Rough figures, taken from calculations and perturbed at random

Calculations on B on Si's site next to P on Si's site in zinc-blende SiGe (F-43m) (an ordered alloy) with approximate HSE06 (remark: B_Si–P_Si(0) can rearrange into a lower defect; B_Si(-1) can rearrange into a lower defect; P_Si(+1) can rearrange into a lower defect) yield a binding energy Eb (n-type limit, EF = Ec, positive = bound) of 0.71 eV.